Compound & Symmetry & Functional & Mean electron mass [electron masses] \\
\hline
AuBa$_2$P & Fm$\bar{3}$m & ML-r²SCAN+rVV10 & 0.215 \\